Note: every value here is a machine-learned estimate of the named method's result; none was calculated or measured. Some random noise has been added.

For reference, the surrogate DFT-HSE06 incremental interstitial binding energy for S at an interstitial site attached to the InV cluster in diamond cubic Si (Fd-3m) (remark: all defects neutral) is about 4.71 eV.
Q: What is the surrogate DFT-r2SCAN interface segregation energy for H at an interstitial site at the CoSi/Si (111) interface (remark: an idealized interface)? A: -1.34 eV.
The surrogate DFT-r2SCAN value of the segregation energy per dopant atom for Mg at a site normally held by Si at the plane of contact between ZrPt3 (relaxed from COD 1522858) and SiGe (100) (remark: an idealized interface) is -0.8 eV.
In this work, the relaxed separation work for the Ta (110)-on-corundum-structured Al2O3 (11-20) interface carrying 7.0 atoms of O per square nanometre (remark: not checked against measurements) at the surrogate DFT-r2SCAN level is about 2.1 J/m2.
For the Eb (neutral defects, positive if bound) of the Nb–Zr complex (Nb(La)–Zr(La)) in rhombohedral perovskite LaAlO3, surrogate DFT-HSE06 yields 1.08 eV.
For the interface between In (101) and TaN-terminated Ta2N (11-21) containing Ti at 1.18 monolayer coverage (remark: this method has passed no lab check, and failed one on pairs that react), the work of adhesion (energy per area to part the interface into relaxed surfaces, leaving the impurity where the energy is lower) expected from surrogate r²SCAN+rVV10 is 2.61 J/m2.
For the separation energy per unit area (after relaxation, impurity kept on the side that minimizes the energy) of the interface between Sn (100) and Ti-terminated Ti5Si3 (0001) containing 2.8 atoms of F per square nanometre (remark: not checked against measurements), surrogate DFT-r2SCAN yields about 1.4 J/m2.
The surrogate r²SCAN+rVV10 data give the work of separation (relaxed separated slabs minus the joined interface, per unit area, with the impurity on its preferred side) for Ir (111) on Ti-terminated Ti5Si3 (10-11) with 1.4e15 O atoms per square centimetre trapped beneath the film (remark: this method has passed no lab check, and failed one on pairs that react) as 1.6 J/m2.
Surrogate DFT-HSE06 binding energy for neutral pair from neutral constituents (positive means attraction) for the complex formed by S in an interstitial position and an As substitutional (S$_{\mathrm{i}}$–As$_{\mathrm{Si}}$) in diamond cubic silicon (Fd$\bar{3}$m): about 0.2 eV.
The short answer is that the surrogate DFT-HSE06 interstitial binding energy (relative to the existing neutral cluster and a distant neutral interstitial, positive if bound) for the Ag interstitial added to the Zn3V complex in α-germanium is about 3.3 eV.
Within surrogate DFT-r2SCAN, the energy of segregation (dopant at the optimal interface site minus dopant in the semiconductor) for substitutional Ge at the junction of AuSn and Si (100) (remark: an idealized interface) comes to 0.0 eV.
For a substitutional S atom at the interface of Ti5Si3 on Ge (110) (remark: an idealized interface), we find the surrogate DFT-r2SCAN solute segregation energy (energy with the dopant at its preferred interface site less that with it in the semiconductor) to be -3.4 eV.
With the surrogate r²SCAN+rVV10 functional, the relaxed work of separation (impurity left on the energetically preferred surface) for an interface holding 7.2 atoms of F per square nanometre between Os (0001) and ε-TaN-structured TaN (10-11) (remark: this method has passed no lab check, and failed one on pairs that react) works out to 0.7 J/m2.
Surrogate DFT-HSE06 pairing energy (neutral pair from neutral constituents, isolated defects minus complex) for Pt on Si's site next to Zn on Si's site in ZrSiO4 (I41/amd): 1.8 eV.
Estimated binding energy (drop in energy from two distant neutral defects to one neutral pair) for Te occupying one Se site with an adsorbed W atom as its nearest neighbour in 1L MoSe2 (surrogate DFT-HSE06): 0.6 eV.
Surrogate DFT-HSE06 | a complex of a barium substitutional on germanium and a niobium substitutional on silicon (BaGe–NbSi) in zinc-blende SiGe (modeled as an ordered alloy) | association energy (neutral pair from neutral constituents, positive if bound) | 3.1 eV
Checked the surrogate DFT-r2SCAN dopant segregation energy (best interface site relative to the semiconductor interior, negative if the interface is preferred) for a single Cl interstitial at the interface of Si (110) with an overlayer of La2Ni3 (remark: an idealized interface) and got -5.4 eV.
